formula	space group	system	theory	remark	result
CuSn(NH3)2(MgH)6	P-1	-	ML-r2SCAN+rVV10 and HSE06	-	clamped-ion dielectric permittivity ε(∞) 3.85
C9H6N2S	P-1	vacancy on the N sublattice	ML-DD-RSH-CAM	further charges may be stable	(1+/0) CTL above the VBM 0.57 eV
Ni(001) on MoSi2(001) (molybdenum disilicide structure)	-	-	ML-r2SCAN+rVV10	this method failed a lab check	W_sep 4.74 J/m^2
FeH15C13N8O3	C2/c	-	ML-HSE06	-	estimated band-gap energy 3.11 eV
La2CrO6	C2/c	-	ML-r²SCAN	-	average linear thermal expansion coefficient at 300 K 11.3 10⁻⁶/K
ThIrBi	F-43m	(310) surface	ML-RPBE	-	RPBE adsorption energy of CO -1.51 eV
LaCu2MgB	P4/nmm	-	ML-r²SCAN	-	formation energy per atom -0.12 eV/atom
cubic ErNiSb(110)/rhombohedral KSmS2(10-14) interface, lattice match 2	-	-	ML-r2SCAN+rVV10	this method failed a lab check	W_sep 0.87 J/m^2
K4RbBiN2O10	Cm	(111) slab	ML-r²SCAN	-	ionization potential 4.01 eV
Zr2MgIn2	P-421c	-	ML-r²SCAN	-	bulk modulus B 84 GPa
LaMg2Al	Cmcm	-	ML-r²SCAN	-	shear modulus μ 31.0 GPa
ZnSTe (Te fraction 0.8125)/InGaAs (In fraction 0.625) heterojunction, pseudomorphic on GaSb(001)	-	-	ML-HSE06 with spin–orbit coupling	this method failed a lab check	conduction band offset (In0.625Ga0.375As relative to ZnS0.1875Te0.8125) -1.22 eV